compound  method  valence offset (film less substrate) [eV]
P4/mmm K2PtCl4(111) on F-43m AlP(110)  ML-r²SCAN+rVV10 with HSE06 band edges  -1.20
Fm-3m KH(100) on P-4m2 AlGaAs2(001) [zincblende (100)]  ML-r²SCAN+rVV10 with HSE06 band edges  -1.90
cubic ScN(100)/rhombohedral SrCN$_{2}$(01$\bar{1}$2), lattice match 2  ML-r²SCAN+rVV10 with HSE06 band edges  1.72
tetragonal BaTiO$_{3}$(110)/cubic Cu$_{2}$O(110)  ML-r²SCAN+rVV10 with HSE06 band edges  -2.35
Fm-3m KCl(100) on P42/nmc HfO2(100), fit 3  ML-r²SCAN+rVV10 with HSE06 band edges  -0.72
cubic Si(110)/cubic SrTiO$_{3}$(110)  ML-r²SCAN+rVV10 with HSE06 band edges  2.96
Fd-3m C(111) on P63mc AlN(10-10), fit 2  ML-r²SCAN+rVV10 with HSE06 band edges  1.68
Fm-3m PbTe(110) on Imma Zn2SnO4(010) [spinel (110)]  ML-r²SCAN+rVV10 with HSE06 band edges  2.27
I41/amd YVO4(110) on I-42d CdSiAs2(110)  ML-r²SCAN+rVV10 with HSE06 band edges  -3.83
cubic RaF$_{2}$(111)/cubic GaAs(111)A, lattice match 2  ML-r²SCAN+rVV10 with HSE06 band edges  -5.63
F-43m GaAs(111)B on P212121 KAs(001)  ML-r²SCAN+rVV10 with HSE06 band edges  0.17
trigonal BaSb$_{2}$O$_{6}$(10$\bar{1}$1)/tetragonal AuBr(001)  ML-r²SCAN+rVV10 with HSE06 band edges  -2.47
SiO$_{2}$(100) [I$\bar{4}$2d]/6H SiC(0001)A, lattice match 3  ML-r²SCAN+rVV10 with HSE06 band edges  -2.87
rhombohedral AlF$_{3}$(11$\bar{2}$0)/trigonal SrZn$_{2}$P$_{2}$(0001)  ML-r²SCAN+rVV10 with HSE06 band edges  -7.25
cubic Rb$_{3}$AuO(100)/cubic Ge(110)  ML-r²SCAN+rVV10 with HSE06 band edges  -0.98
tetragonal Zn$_{3}$P$_{2}$(001)/cubic GaSb(100)  ML-r²SCAN+rVV10 with HSE06 band edges  -0.35